At the ML-DFT (r2SCAN) level, melt-quenched amorphous La0.41Si0.35Al0.24O1.18N0.33 (remark: a learned potential made the glass) shows an estimated E_gap (incl. tail states) of 3.3 eV. According to ML-DFT (r2SCAN), amorphous Si45Sc26Ta19Ti10 oxynitride with 23% N (remark: a learned potential made the glass) has an estimated E_gap (incl. tail states) of 2.6 eV.